At the ML-HSE level, Y$_{2}$IrSe (space group R$\bar{3}$m) shows an estimated band gap E$_{g}$ of 0.00 eV.
At the ML-HSE level, Ca$_{2}$MgBi$_{2}$ (space group Cmc2$_{1}$) shows an estimated band gap E$_{g}$ of 0.83 eV.
At the ML-HSE level, orthorhombic Cd₂GaAsS₂ (space group Pmn2₁) shows an estimated band gap E$_{g}$ of 1.50 eV.
At the ML-HSE level, CsMnVCl$_{6}$ (space group P$\bar{1}$) shows an estimated band gap E$_{g}$ of 2.61 eV.
At the ML-HSE level, Li2In4CuSiTe8 (space group P21/m) shows an estimated band gap E$_{g}$ of 0.06 eV.
At the ML-HSE level, SrMg$_{15}$O$_{16}$ (space group Im$\bar{3}$m) shows an estimated band gap E$_{g}$ of 5.90 eV.
At the ML-GW (G0W0 from HSE06) level, Ag$_{2}$GaAlSe$_{4}$ (space group I$\bar{4}$) shows an estimated band gap E$_{g}$ of 2.34 eV.
According to ML-HSE, BaSrCa$_{2}$Sn$_{4}$O$_{12}$ (space group P$\bar{4}$m2) has an estimated band gap E$_{g}$ of 3.48 eV.
According to ML-HSE, Ba$_{2}$MgGaTe$_{5}$ (space group Cmc2$_{1}$) has an estimated band gap E$_{g}$ of 0.00 eV.
At the ML-HSE level, CaRh$_{2}$P (space group Fmmm) shows an estimated band gap E$_{g}$ of 0.00 eV.
According to ML-HSE, Ra$_{7}$CdTa$_{32}$O$_{88}$ (space group P312) has an estimated band gap E$_{g}$ of 4.94 eV.
According to ML-DD-r2SCANH with spin-orbit coupling, Ge$_{5}$Si$_{3}$O$_{16}$ (space group C2) has an estimated band gap E$_{g}$ of 8.63 eV.
According to ML-HSE, K3Ca(AsO4)2 (space group C2/m) has an estimated band gap E$_{g}$ of 2.34 eV.
According to ML-HSE, Sr$_{2}$ScAsO$_{6}$ (space group Fm$\bar{3}$m) has an estimated band gap E$_{g}$ of 5.42 eV.
At the ML-HSE level, K$_{6}$VCu$_{2}$O$_{2}$F$_{11}$ (space group Pnma) shows an estimated band gap E$_{g}$ of 3.96 eV.
At the ML model of an optimally tuned hybrid with spin-orbit coupling level, RbSb$_{8}$S$_{13}$ (space group P$\bar{1}$) shows an estimated band gap E$_{g}$ of 1.53 eV.
At the ML-HSE level, Rb$_{2}$TeSe$_{3}$ (space group P2$_{1}$3) shows an estimated band gap E$_{g}$ of 2.71 eV.
According to ML-HSE, LiAgPuBr$_{6}$ (space group P$\bar{3}$1c) has an estimated band gap E$_{g}$ of 1.43 eV.
According to ML-HSE, Ca$_{2}$InSbO$_{6}$ (space group P2$_{1}$/c) has an estimated band gap E$_{g}$ of 4.15 eV.
According to ML-HSE, MgCa$_{5}$O$_{6}$ (space group C2) has an estimated band gap E$_{g}$ of 5.56 eV.
According to ML-DD-r2SCANH with spin-orbit coupling, WSi$_{2}$O$_{7}$ (space group P4bm) has an estimated band gap E$_{g}$ of 6.52 eV.
At the ML-HSE level, Cs24Cr7O25(RuO3) (space group P1) shows an estimated band gap E$_{g}$ of 2.28 eV.
At the ML-HSE level, K$_{2}$RbNbS$_{4}$ (space group I$\bar{4}$2m) shows an estimated band gap E$_{g}$ of 3.16 eV.
According to ML-HSE, FrLi4H5 (space group R-3m) has an estimated band gap E$_{g}$ of 3.53 eV.
At the ML-HSE level, sodium selenate (Na$_{2}$SeO$_{4}$) (space group Fddd) shows an estimated band gap E$_{g}$ of 5.62 eV.
At the ML-HSE06 with spin-orbit coupling level, Mg$_{2}$BeCd$_{2}$AsP$_{5}$ (space group P2$_{1}$/c) shows an estimated band gap E$_{g}$ of 1.52 eV.
At the ML-HSE level, Pt$_{20}$H$_{28}$CoN$_{4}$O$_{12}$ (space group P$\bar{1}$) shows an estimated band gap E$_{g}$ of 0.47 eV.
At the ML-DD-r2SCANH with spin-orbit coupling level, RbLaSeS (space group R3m) shows an estimated band gap E$_{g}$ of 3.77 eV.
At the ML-HSE level, TlFeTe2 (space group I-4m2) shows an estimated band gap E$_{g}$ of 0.84 eV.
According to ML-HSE, LiCa$_{2}$Mg$_{2}$Al$_{5}$N$_{8}$ (space group P4$_{2}$/m) has an estimated band gap E$_{g}$ of 4.14 eV.
According to ML-HSE, CsCe2S6 (space group Amm2) has an estimated band gap E$_{g}$ of 0.25 eV.
According to ML-HSE, Zn$_{3}$AsClBr$_{2}$ (space group Pm) has an estimated band gap E$_{g}$ of 2.27 eV.